Learned estimates of DFT results for materials that may not exist

Calculations on BeSiSe3 in Cmc21 with ML-HSE06+D3 yield an estimated smallest valence-to-conduction band separation at the same k-point of 2.29 eV.